Al2Be3S8Si (P-4, #81), point defect V_S^×, S-rich growth conditions
functional: ML-r2SCAN meta-GGA
E_form: 3.41 eV

Na2Pt3Ga (R-3m), neutral Pt vacancy, Pt-rich
functional: ML-r2SCAN meta-GGA
E_form: 1.74 eV

Ac9Nd4Gd3O24 (I41/amd), neutral Gd vacancy, Gd-rich
functional: ML-r2SCAN meta-GGA
E_form: 12.86 eV

BaLi8Pt4 (I4/mmm, #139), point defect V_Pt^×, Pt-rich growth conditions
functional: ML-r2SCAN meta-GGA
E_form: 1.91 eV